The numbers that follow are not calculations or measurements: all are machine-learned estimates of what the specified method would give. Some random noise has been added.

In the ML-estimated r2SCAN+rVV10 description of a layer of Cu (001) on a substrate of RuB2 (110) with boron impurities at 3.4e14 cm⁻² sandwiched between them (remark: this method has passed no lab check, and failed one on pairs that react), the separation energy per unit area (after relaxation, impurity kept on the side that minimizes the energy) is 3.5 J m-2.
Q: What is the ML-estimated DFT (r2SCAN) work of separation (relaxed, with the impurity staying on whichever surface gives the lower energy) for Ba (110)/Zr-ended ZrB2 (0001) with a sheet density of 1.3e15 phosphorus atoms per cm² between film and substrate (remark: not checked against measurements)? A: 2.01 J m-2.
The predicted relaxed work of separation for an interface holding 12.5 atoms of boron per square nanometre between Ag (111) and Ta3N5 (110) (remark: not checked against measurements), using ML-estimated DFT (r2SCAN), is about 1.3 J m-2.
The table lists the ML-estimated DFT (r2SCAN) interfacial work of separation (both surfaces relaxed, impurity retained by the one that binds it more strongly) for Pt (111) on VN (001) with 9.8e14 atoms/cm² of nitrogen trapped beneath the film (remark: not checked against measurements) as about 0.76 J m-2.
